Task: estimate the ML-r2SCAN, quasi-harmonic to first order result for Ag$_5$In$_5$MnLaCa$_8$ (space group #38).
Answer: mean linear thermal expansion coefficient at room temperature from r2SCAN 18 ppm/°C

Q: What does ML-r2SCAN, quasi-harmonic to first order give for InPd3 (space group Pnma)?
A: The mean linear thermal expansion coefficient at room temperature from r2SCAN is 13 ppm/°C.

Q: What does ML-DFT (r2SCAN) give for NpLa$_2$AcP$_2$N$_8$ (space group #146)?
A: The orientation-averaged linear expansion coefficient α(300 K) is 7 ppm/°C.

Q: What does ML-DFT (r2SCAN) give for Y4In4W3N14 (space group P2/m)?
A: The orientation-averaged linear expansion coefficient α(300 K) is 5 ppm/°C.

Q: What does ML-r2SCAN, quasi-harmonic to first order give for BeYB$_3$O$_7$ (space group #13)?
A: The mean linear thermal expansion coefficient at room temperature from r2SCAN is 5 ppm/°C.

Task: estimate the ML-r2SCAN, quasi-harmonic to first order result for Sn$_2$Ga$_7$Mn$_{14}$Ti$_9$ (space group #221).
Answer: mean linear thermal expansion coefficient at room temperature from r2SCAN 14 ppm/°C

Task: estimate the ML-r2SCAN, quasi-harmonic to first order result for AgHfB$_2$O$_6$ (space group #15).
Answer: mean linear thermal expansion coefficient at room temperature from r2SCAN 5 ppm/°C

Q: What does ML-DFT (r2SCAN) give for thorium monophosphide (space group #187)?
A: The orientation-averaged linear expansion coefficient α(300 K) is 7 ppm/°C.

Q: What does ML-DFT (r2SCAN) give for iron monoboride (space group #187)?
A: The orientation-averaged linear expansion coefficient α(300 K) is 8 ppm/°C.

Q: What does ML-r2SCAN, quasi-harmonic to first order give for LuYO3 (space group Pnma)?
A: The mean linear thermal expansion coefficient at room temperature from r2SCAN is 8 ppm/°C.

Task: estimate the ML-DFT (r2SCAN) result for ZrCaSi$_2$O$_7$ (space group #5).
Answer: orientation-averaged linear expansion coefficient α(300 K) 3 ppm/°C

Task: estimate the ML-r2SCAN, quasi-harmonic to first order result for Al$_2$InMg$_2$ (space group #14).
Answer: mean linear thermal expansion coefficient at room temperature from r2SCAN 19 ppm/°C

Q: What does ML-r2SCAN, quasi-harmonic to first order give for Pd$_3$Bi$_{10}$FeLi$_3$ (space group #15)?
A: The mean linear thermal expansion coefficient at room temperature from r2SCAN is 18 ppm/°C.

Task: estimate the ML-DFT (r2SCAN) result for Sc$_2$Ge$_3$N$_6$ (space group #12).
Answer: orientation-averaged linear expansion coefficient α(300 K) 6 ppm/°C

Q: What does ML-r2SCAN, quasi-harmonic to first order give for CeNF (space group #166)?
A: The mean linear thermal expansion coefficient at room temperature from r2SCAN is 11 ppm/°C.

Task: estimate the ML-r2SCAN, quasi-harmonic to first order result for AlFeTlTi (space group #216).
Answer: mean linear thermal expansion coefficient at room temperature from r2SCAN 15 ppm/°C

Task: estimate the ML-DFT (r2SCAN) result for Bi$_2$Ga$_5$Al$_5$La$_5$Ca$_5$ (space group #47).
Answer: orientation-averaged linear expansion coefficient α(300 K) 14 ppm/°C

Q: What does ML-r2SCAN, quasi-harmonic to first order give for yttrium orthosilicate (space group #58)?
A: The mean linear thermal expansion coefficient at room temperature from r2SCAN is 6 ppm/°C.

Q: What does ML-r2SCAN, quasi-harmonic to first order give for Am$_2$CBr (space group #194)?
A: The mean linear thermal expansion coefficient at room temperature from r2SCAN is 16 ppm/°C.

Task: estimate the ML-r2SCAN, quasi-harmonic to first order result for Bi$_2$Mg (space group #62).
Answer: mean linear thermal expansion coefficient at room temperature from r2SCAN 21 ppm/°C

Task: estimate the ML-DFT (r2SCAN) result for tantalum nitride (space group #187).
Answer: orientation-averaged linear expansion coefficient α(300 K) 4 ppm/°C

Q: What does ML-r2SCAN, quasi-harmonic to first order give for AuPtMg$_2$Sr (space group #107)?
A: The mean linear thermal expansion coefficient at room temperature from r2SCAN is 15 ppm/°C.

Q: What does ML-DFT (r2SCAN) give for Sc2Se2O (space group C2/m)?
A: The orientation-averaged linear expansion coefficient α(300 K) is 11 ppm/°C.

Q: What does ML-r2SCAN, quasi-harmonic to first order give for K10Na3Li2Sc5F30 (space group R3)?
A: The mean linear thermal expansion coefficient at room temperature from r2SCAN is 28 ppm/°C.